Estimated by a model fitted to DFT

tetragonal FeNi (101)/PuBr3-type DyCl3 (010)
functional: surrogate r2SCAN+rVV10
remark: this method failed a lab check: work of separation
separation work: 0.9 J m-2

face-centered cubic Al (111)/hexagonal AlB2 (10-12)
functional: surrogate r2SCAN+rVV10
separation work: 2 J m-2

interface between Sb (0001) and KCl (110) (rock salt structure)
functional: surrogate r2SCAN+rVV10
remark: this method failed a lab check: a work of adhesion's change between two substrates
ideal work of separation (W_sep): 0.2 J m-2

monoclinic Nb6C5 (021)/cubic Fe (110)
functional: surrogate r2SCAN+rVV10
separation work: 3.2 J m-2

M-GdNbO4 (22-1)/cubic CeO2 (111)
functional: surrogate r2SCAN+rVV10
separation work: 1.5 J m-2

face-centered cubic Rh (100)/tetragonal FeNi (001)
functional: surrogate r2SCAN+rVV10
separation work: 5.6 J m-2

cubic FeNi3 (100)/GdFeO3-type SrRuO3 (010)
functional: surrogate r2SCAN+rVV10
separation work: 3.6 J m-2

tetragonal BaS3 (100)/orthorhombic BaZnOS (110)
functional: surrogate r2SCAN+rVV10
separation work: 1 J m-2

hexagonal WB2 (0001)/B1 HoS (100)
functional: surrogate r2SCAN+rVV10
separation work: 2.6 J m-2

tetragonal CuAu (101)/rhombohedral Ni3S2 (10-11)
functional: surrogate r2SCAN+rVV10
separation work: 1.5 J m-2

interface between Li (110) and CaMoO4 (112) (scheelite structure)
functional: surrogate r2SCAN+rVV10
remark: this method failed a lab check: a work of adhesion's change between two substrates
ideal work of separation (W_sep): 1.3 J m-2

cubic Mo3Ge (111)/orthorhombic PdGe (011)
functional: surrogate r2SCAN+rVV10
separation work: 3.6 J m-2